Surrogate-model predictions

* Ir(111)/anti-CdI2-structured Nb2C(01−12) stack: surrogate r2SCAN+rVV10 (remark: this method has passed no lab check, and failed one on pairs that react) work of separation 4.5 J/m²
* Pm-3m ScPt(111) on Fm-3m Co2MnSi(110): surrogate r2SCAN+rVV10 work of separation 3.29 J/m²
* I4/mcm Mo2B(101) on I41/amd Sn(101): surrogate r2SCAN+rVV10 work of separation 2.97 J/m²
* cubic LiZn(100)/rhombohedral B(01-12): surrogate r2SCAN+rVV10 (remark: this method failed a lab check: work of separation) work of separation 2.81 J/m²
* cubic BaSnO3(100)/tetragonal InGaP2(100) [zincblende (110)]: surrogate r2SCAN+rVV10 work of separation 1.12 J/m²
* C15 YRh2(100)/M-LiTa3O8(110): surrogate r2SCAN+rVV10 (remark: this method failed a lab check: work of separation) work of separation 1.37 J/m²
* cubic PbS(100)/cubic MgSe(100): surrogate r2SCAN+rVV10 work of separation 0.4 J/m²
* Sr(111) on LiGaO2(100) (β-NaFeO2 structure): surrogate r2SCAN+rVV10 (remark: this method failed a lab check: a work of adhesion's change between two substrates) work of separation 2.27 J/m²
* cubic ScAs(100)/orthorhombic KNbO3(100): surrogate r2SCAN+rVV10 (remark: this method failed a lab check: work of separation) work of separation 0.52 J/m²
* P4/mmm TaRu(110) on P-31m Ta2N(0001): surrogate r2SCAN+rVV10 work of separation 5.66 J/m²
* orthorhombic HfSi(001)/tetragonal SrGa4(101): surrogate r2SCAN+rVV10 work of separation 1.99 J/m²
* cubic Laves phase PrPt2(100)/L10 MnPt(001): surrogate r2SCAN+rVV10 work of separation 3.68 J/m²
* pyrite-type CuS2(110)/cubic Rb2Se(110): surrogate r2SCAN+rVV10 (remark: this method failed a lab check: work of separation) work of separation 0.71 J/m²
* P4/mmm CoPt(001) on I4/mcm CoSn2(100): surrogate r2SCAN+rVV10 work of separation 3 J/m²
* R-3m PdCoO2(01-12) on Pnma NiGe(101): surrogate r2SCAN+rVV10 work of separation 2.28 J/m²
* CuPd(110) on W-ended W2B(001) (CuAl2 structure): surrogate r2SCAN+rVV10 (remark: this method has passed no lab check, and failed one on pairs that react) work of separation 4.85 J/m²
* Rh(001)/C40-structured NbSi2(11−21) stack: surrogate r2SCAN+rVV10 (remark: this method has passed no lab check, and failed one on pairs that react) work of separation 5.11 J/m²
* tetragonal CrO2(101)/orthorhombic Ca2SnO4(111): surrogate r2SCAN+rVV10 (remark: this method failed a lab check: work of separation) work of separation 1.66 J/m²
* rhombohedral Bi(01-12)/orthorhombic PbO(100): surrogate r2SCAN+rVV10 (remark: this method failed a lab check: work of separation) work of separation 0.29 J/m²
* Sr(001)/SrO-ended cubic perovskite-structured SrTiO3(001) stack: surrogate r2SCAN+rVV10 (remark: this method failed a lab check: a work of adhesion's change between two substrates) work of separation 0.54 J/m²
* orthorhombic Si2N2O(110)/cubic CaTe(100): surrogate r2SCAN+rVV10 work of separation 0.91 J/m²
* Sc(0001)/rock salt-structured LiF(001) stack: surrogate r2SCAN+rVV10 (remark: this method failed a lab check: a work of adhesion's change between two substrates) work of separation 0.59 J/m²
* P4/mmm CoPt(100) on P4/nmm ThOS(001): surrogate r2SCAN+rVV10 (remark: this method failed a lab check: work of separation) work of separation 2.04 J/m²
* cubic AlP(100)/cubic LaN(100): surrogate r2SCAN+rVV10 work of separation 2.12 J/m²
* Pm-3m Ca3BiN(100) on Fm-3m KCl(100): surrogate r2SCAN+rVV10 work of separation 0.4 J/m²
* α-Ti3AlC2(0001)/cubic NdB6(111): surrogate r2SCAN+rVV10 work of separation 3.75 J/m²
* hexagonal V2AlC(0001)/chalcopyrite AgGaTe2(101): surrogate r2SCAN+rVV10 (remark: this method failed a lab check: work of separation) work of separation 2.73 J/m²
* Pm-3m YMg(110) on Pm-3m MgPd(111): surrogate r2SCAN+rVV10 work of separation 2.82 J/m²
* hcp Er(10-11)/rhombohedral LaCuO2(01-12): surrogate r2SCAN+rVV10 (remark: this method failed a lab check: work of separation) work of separation 2.07 J/m²
* monoclinic NbSe3(10-1)/monoclinic Ta2O5(110): surrogate r2SCAN+rVV10 (remark: this method failed a lab check: work of separation) work of separation 0.38 J/m²
* TiN(001)/orthorhombic perovskite-structured CaZrO3(001) stack: surrogate r2SCAN+rVV10 (remark: this method failed a lab check: a work of adhesion's change between two substrates) work of separation 1.25 J/m²
* fcc Pt(111)/L12 HfIr3(110): surrogate r2SCAN+rVV10 work of separation 4.76 J/m²